I4/mmm ZrAl3(101) on Fm-3m NaBr(100) by ML-r2SCAN+rVV10 with HSE06 band edges (remark: this method failed a lab check) => electron Schottky barrier 1.61 eV